Output of a DFT surrogate (not simulated directly).

ThPd3 (space group P-3m1, No. 164)
functional: ML-r²SCAN
E_form: -0.89 eV atom⁻¹

MgHg2Se3 (space group Cc), (010) surface
functional: an ML model of the study of adsorption in HSE06 (starting from r2SCAN+rVV10's structures)
Ead of S using HSE06: 0.74 eV

tetragonal CdSiAs2(101)/rhombohedral GeSb2Te4(0001)
functional: ML-r2SCAN+rVV10
remark: this method failed a lab check
ideal work of separation: 0.30 J/m2

monolayer WSi2N4 on Ta2Se
functional: ML-r2SCAN+rVV10 with HSE06 band edges
remark: this method failed a lab check
barrier height ΦBn: 0.84 eV